Estimates for ideal, clean interfaces

formula  functional  remark  work of separation [J/m²]
CuMnAs (001) deposited on Mo (111)  ML-predicted r2SCAN+rVV10  -  3.88
MoB2 (10-14) deposited on ScTe (10-11)  ML-predicted r2SCAN+rVV10  -  2.23
Cu (110) deposited on NaScO2 (10-14)  ML-predicted r2SCAN+rVV10  this method failed a lab check: work of separation  0.81
AlB2 (0001) deposited on Cs2ZrCl6 (110)  ML-predicted r2SCAN+rVV10  this method failed a lab check: work of separation  0.21
AgCd2GaS4 (100) deposited on Ag3PS4 (100)  ML-predicted r2SCAN+rVV10  -  0.67
CaF2 (110) deposited on Cu3TaSe4 (110)  ML-predicted r2SCAN+rVV10  -  0.56
I4/mcm Ir3Si(101) on Pnma MoO3(100)  ML-predicted r2SCAN+rVV10  this method failed a lab check: work of separation  1.12
Fm-3m Ni(111) on P3121 GaAsO4(0001)  ML-predicted r2SCAN+rVV10  this method failed a lab check: work of separation  1.74
Cs2GeF6 (111) deposited on SrAl4O7 (100)  ML-predicted r2SCAN+rVV10  -  0.47
ScSi (001) deposited on LaCuO3 (11-20)  ML-predicted r2SCAN+rVV10  -  3.94
TlErS2 (0001) deposited on Nd2O3 (01-11)  ML-predicted r2SCAN+rVV10  -  0.45
Pnma PdSi(101) on P42/mnm MoO2(100)  ML-predicted r2SCAN+rVV10  -  1.13
TiSi2 (001) (Fddd) deposited on ZrRh3 (111)  ML-predicted r2SCAN+rVV10  -  4.97
ZrGe2 (001) deposited on monoclinic Al2O3 (100)  ML-predicted r2SCAN+rVV10  this method failed a lab check: work of separation  0.45
TiSe (10-10) deposited on BaCl2 (100)  ML-predicted r2SCAN+rVV10  this method failed a lab check: work of separation  0.62
Pm-3m LaPd3(110) on I-4 ZnGa2Te4(100)  ML-predicted r2SCAN+rVV10  this method failed a lab check: work of separation  1.66